compound	space group	theory	reflectance (650 nm) [%]
NiAl4	I4/m	ML-DFT-r2SCAN	70
PdCu5Zn6	Cmmm	ML-DFT-r2SCAN	93
ScZr₂C₂N	Immm, no. 71	ML-DFT-r2SCAN	40
Ba3InGaGe2	Imm2	ML-DFT-r2SCAN	42
intermetallic Ga₄CuZn₈	Pmm2, no. 25	ML-DFT-r2SCAN	79
Hf₈In₄CN₃	R3̄, no. 148	ML-DFT-r2SCAN	51
Cr2MnAu	Im-3m	ML-DFT-r2SCAN	43
intermetallic Y₁₂ScZn₂Ir₆	P4/mbm, no. 127	ML-DFT-r2SCAN	53
Ca3LaGa4W3Au	P63/mmc	ML-DFT-r2SCAN	53
SiPd2Al2	Cmmm	ML-DFT-r2SCAN	57
nickel gallium germanide (Ni₂GaGe)	Fm3̄m, no. 225	ML-DFT-r2SCAN	54
intermetallic CaRuGa₃	C2/m, no. 12	ML-DFT-r2SCAN	49
ZrHf5C6	C2/m	ML-DFT-r2SCAN	47
intermetallic Ca₂Ni₃Ga₄	Cmce, no. 64	ML-DFT-r2SCAN	64
lanthanum indium silver arsenide (La₂In₃AgAs₄)	P4̄m2, no. 115	ML-DFT-r2SCAN	45
YPd4Sn12	Im-3	ML-DFT-r2SCAN	64
Y2CuSe	Cmcm	ML-DFT-r2SCAN	58
Ga3Ni4Ru2Rh	R3m	ML-DFT-r2SCAN	63
Ca5YGa6	Immm	ML-DFT-r2SCAN	60
intermetallic Sc₂RhGa₈	P4/mmm, no. 123	ML-DFT-r2SCAN	62
intermetallic Y₃Pt	Immm, no. 71	ML-DFT-r2SCAN	55
BaAg4Mg	F-43m	ML-DFT-r2SCAN	69
intermetallic CaZr₂Ir₂	I4/mmm, no. 139	ML-DFT-r2SCAN	42
intermetallic Ba₈Ag	I4/mmm, no. 139	ML-DFT-r2SCAN	62
intermetallic Sr₄IrPd₃	Pmm2, no. 25	ML-DFT-r2SCAN	45
magnesium cobalt silicide (MgCoSi)	Pnma, no. 62	ML-DFT-r2SCAN	55
Al₆Zn₁₀Ga₃Cu₂Sn₄	Im3̄m, no. 229	ML-DFT-r2SCAN	81
Y₄CoSe₂S	P2/m, no. 10	ML-DFT-r2SCAN	32
intermetallic Y₂Hf₄Mg₅Zn₆	I4̄3m, no. 217	ML-DFT-r2SCAN	59
Nb2B3Sb	Imma	ML-DFT-r2SCAN	55
intermetallic Zr₁₂Ir₂PtAu₉	R3̄m, no. 166	ML-DFT-r2SCAN	61
intermetallic HfNbAuIn	P4mm, no. 99	ML-DFT-r2SCAN	52